Neural-network predictions for materials that may not exist (not calculations)

## amorphous Si39Sn33B28 oxide
ML-r2SCAN+rVV10 results
remark: a learned potential made the glass
ΔEf: -2.37 eV/atom

## amorphous Ga21Na10Te69
ML-r2SCAN+rVV10 results
remark: a learned potential made the glass
ΔEf: -0.21 eV/atom

## a-Ni-Zr-Ti (24 at.% Zr and 7 at.% Ti, balance Ni)
ML-r2SCAN meta-GGA results
remark: a learned potential made the glass
ΔEf: -0.31 eV/atom

## non-crystalline SiAlON (31.8 at.% Si, 7.5 at.% Al, 32.8 at.% O and 28 at.% N)
ML-r2SCAN+rVV10 results
remark: a learned potential made the glass
ΔEf: -2.03 eV/atom

## non-crystalline bismuth germanium barium oxide (Ge/(Bi+Ge+Ba) = 0.39, Ba/(Bi+Ge+Ba) = 0.1)
ML-r2SCAN+rVV10 results
remark: a learned potential made the glass
ΔEf: -1.65 eV/atom

## non-crystalline TaScZrON (19.5 at.% Ta, 13 at.% Sc, 3.6 at.% Zr, 40.9 at.% O and 23 at.% N)
ML-r2SCAN+rVV10 results
remark: a learned potential made the glass
ΔEf: -2.70 eV/atom

## amorphous Si35H17N25Ni23 at 2.465 g/cm³
ML-r2SCAN+rVV10 results
remark: a learned potential made the glass
ΔEf: -0.42 eV/atom

## amorphous Ge22As38Te40
ML-r2SCAN+rVV10 results
remark: a learned potential made the glass
ΔEf: 0.09 eV/atom

## non-crystalline AlHfSrPbON (13.7 at.% Al, 12.5 at.% Hf, 9.2 at.% Sr, 6.2 at.% Pb, 53.1 at.% O and 5.3 at.% N)
ML-r2SCAN+rVV10 results
remark: a learned potential made the glass
ΔEf: -3.05 eV/atom

## amorphous Zn88Ti12
ML-r2SCAN meta-GGA results
remark: a learned potential made the glass
ΔEf: 0.02 eV/atom

## non-crystalline tantalum hafnium barium oxide (Hf/(Ta+Hf+Ba) = 0.34, Ba/(Ta+Hf+Ba) = 0.27)
ML-r2SCAN+rVV10 results
remark: a learned potential made the glass
ΔEf: -3.39 eV/atom

## amorphous Fe74B17Ta7W2
ML-r2SCAN meta-GGA results
remark: a learned potential made the glass
ΔEf: 0.06 eV/atom

## non-crystalline LaSiHfON (25.4 at.% La, 12.5 at.% Si, 3.7 at.% Hf, 33.8 at.% O and 24.5 at.% N)
ML-r2SCAN+rVV10 results
remark: a learned potential made the glass
ΔEf: -2.68 eV/atom

## non-crystalline Fe-B (43 at.% B, balance Fe)
ML-r2SCAN meta-GGA results
remark: a learned potential made the glass
ΔEf: -0.04 eV/atom

## non-crystalline S-V-Si (36 at.% V and 13 at.% Si, balance S)
ML-r2SCAN+rVV10 results
remark: a learned potential made the glass
ΔEf: -0.75 eV/atom

## non-crystalline silicon indium zirconium oxide (In/(Si+In+Zr) = 0.26, Zr/(Si+In+Zr) = 0.23)
ML-r2SCAN+rVV10 results
remark: a learned potential made the glass
ΔEf: -2.82 eV/atom